These calculated values have been blurred a little, so none is exact.

For the energy to move the dopant from the silicon interior to the Si0.75Ge0.25 interior for an interstitial copper impurity at the film-substrate interface of Si0.75Ge0.25 on Si(110) (2D concentration of 1.19×10¹⁴ atoms per cm²) (remark: the alloy is an ordered stand-in), the approximate hybrid DFT (HSE06) value is about 0.21 eV.
For the electron barrier from the substrate into the film for trigonal MgBe2N2(0001) on top of tetragonal YPO4(110), the approximate r2SCAN+rVV10 with HSE06 band edges value is 1.3 eV.
In the approximate DFT (r2SCAN) description of Be replacing Ga or In at the interface of In0.5Ga0.5As grown on InP(001) (2D concentration of 1.43×10¹⁴ atoms per cm²), the ΔE_seg (In0.5Ga0.5As bulk → interface) is about 0.03 eV.
As for substitutional P on the As site at the Al0.25Ga0.75As/GaAs(001) interface (2D concentration of 1.56×10¹⁴ atoms per cm²), the total energy with the impurity replacing As in the first atomic layer of Al0.25Ga0.75As minus that with it at the main interface site with approximate hybrid DFT (HSE06) comes out at about 0.0 eV.
Estimated electron barrier from the first layer into the second layer for Si0.34375Ge0.65625/Si on Si0.5Ge0.5(001) (approximate HSE06 with spin–orbit coupling): about -0.67 eV.
Q: What is the approximate r2SCAN+rVV10 with HSE06 band edges hole barrier from the bottom layer into the top layer for a WTe2/SnS heterobilayer (remark: this method failed a lab check: barrier for holes)? A: about -0.54 eV.
Approximate r2SCAN+rVV10 with HSE06 band edges predicts the electron barrier from the bottom layer into the top layer for GaSe on Bi2Se3 to be 1.84 eV.
With exchange and correlation described by approximate hybrid DFT (HSE06), the (-1/-2) double acceptor level above the valence band for a Ti_Hf center in tetragonal HfO4Si (I41/amd, No. 141) is 6.96 eV.
For a system consisting of the (H_i + N_i) complex in Si-I, the approximate hybrid DFT (HSE06) E_bind for neutral pair from neutral constituents (positive = bound) is about 2.74 eV.
Question: For the P dopant occupying void site 1, surrounded by 1 Ti, 2 Ge and 4 Si atoms, in the film of amorphous-Ti0.50(Si,Ge)0.50-on-Si0.5Ge0.5 contact sample 14, what is the segregation energy E_seg from the bulk in approximate r2SCAN (VASP, relaxed, k points: 4)? Answer: 0.71 eV.
Our approximate hybrid DFT (HSE06) estimate of the band offset shift (Si − Si0.75Ge0.25) for N in place of Ge or Si at the interface of Si on Si0.75Ge0.25(001) (1.66×10¹⁴ per cm²) (remark: another sort of site lies lower; the alloy is an ordered stand-in; a nearly equal site gives another shift) is -0.05 eV.
